Estimated by a model fitted to DFT

## NbAs(001) [I41md]/Ru(10-11) [P63/mmc] stack
surrogate r2SCAN+rVV10 results
work of separation W_sep: 5.6 J m-2

## ZrRh3(111) [Pm-3m]/La2O2S(0001) [P-3m1] stack
surrogate r2SCAN+rVV10 results
remark: this method failed a lab check: work of separation
work of separation W_sep: 1.5 J m-2

## In(101) [I4/mmm]/TbMg(100) [Pm-3m] stack
surrogate r2SCAN+rVV10 results
work of separation W_sep: 2.3 J m-2

## NbSe2(0001) [P63/mmc]/TiS2(0001) [P-3m1] stack
surrogate r2SCAN+rVV10 results
remark: this method failed a lab check: work of separation
work of separation W_sep: 0.4 J m-2

## YH2(110) [Fm-3m]/BaZnF4(010) [Cmc21] stack
surrogate r2SCAN+rVV10 results
remark: this method failed a lab check: work of separation
work of separation W_sep: 1 J m-2

## LaS(100) [Fm-3m]/PtSb(10-10) [P63/mmc] stack
surrogate r2SCAN+rVV10 results
work of separation W_sep: 1.5 J m-2

## CsH(100) [Fm-3m]/K2Pt(110) [Fm-3m] stack
surrogate r2SCAN+rVV10 results
work of separation W_sep: 0.3 J m-2

## P213 CoSi(110) on Fddd Sc2Se3(001)
surrogate r2SCAN+rVV10 results
remark: this method failed a lab check: work of separation
work of separation W_sep: 0.9 J m-2

## SrMg(100) [Pm-3m]/BaZnF4(010) [Cmc21] stack
surrogate r2SCAN+rVV10 results
remark: this method failed a lab check: work of separation
work of separation W_sep: 0.7 J m-2

## TiSe(10-10) [P63/mmc]/K2PdCl4(201) [P4/mmm] stack
surrogate r2SCAN+rVV10 results
remark: this method failed a lab check: work of separation
work of separation W_sep: 0.4 J m-2

## Im-3m Ta(100) on Fd-3m SrPd2(110)
surrogate r2SCAN+rVV10 results
work of separation W_sep: 3.6 J m-2

## CoB(001) [Pnma]/ErSb(100) [Fm-3m] stack
surrogate r2SCAN+rVV10 results
work of separation W_sep: 2.3 J m-2

## HoMg(100) [Pm-3m]/AlGaN2(010) [Pmc21] [wurtzite (10-10)] stack
surrogate r2SCAN+rVV10 results
remark: this method failed a lab check: work of separation
work of separation W_sep: 3 J m-2

## R-3 MgPSe3(0001) on Pmc21 AlInN2(010) [wurtzite (10-10)]
surrogate r2SCAN+rVV10 results
work of separation W_sep: 0.5 J m-2

## In4Se3(010) [Pnnm]/GaP(100) [F-43m] stack
surrogate r2SCAN+rVV10 results
work of separation W_sep: 0.6 J m-2

## PbCl2(100) [Pnma]/SnO2(100) [P42/mnm] stack
surrogate r2SCAN+rVV10 results
work of separation W_sep: 0.7 J m-2

## CuAu3(100) [Pm-3m]/CoGa(110) [Pm-3m] stack
surrogate r2SCAN+rVV10 results
work of separation W_sep: 2.9 J m-2

## CoO(100) [Fm-3m]/LaSF(001) [P4/nmm] stack
surrogate r2SCAN+rVV10 results
work of separation W_sep: 0.7 J m-2

## NaErS2(10-14) [R-3m]/CaZrO3(010) [Pnma] stack
surrogate r2SCAN+rVV10 results
work of separation W_sep: 1.5 J m-2

## Cu3Al(100) [Pmmn]/Ag(111) [Fm-3m] stack
surrogate r2SCAN+rVV10 results
work of separation W_sep: 2.4 J m-2

## PbSe(110) [Fm-3m]/SrBi2O4(100) [C2/m] stack
surrogate r2SCAN+rVV10 results
work of separation W_sep: 0.4 J m-2

## ThRh3(100) [Pm-3m]/BaZnOS(001) [Cmcm] stack
surrogate r2SCAN+rVV10 results
remark: this method failed a lab check: work of separation
work of separation W_sep: 1.8 J m-2

## CaSe(100) [Fm-3m]/Ag2SiS3(001) [P21/c] stack
surrogate r2SCAN+rVV10 results
work of separation W_sep: 0.5 J m-2

## NiAl(110) [Pm-3m]/Ni2Si(001) [Pnma] stack
surrogate r2SCAN+rVV10 results
work of separation W_sep: 3.3 J m-2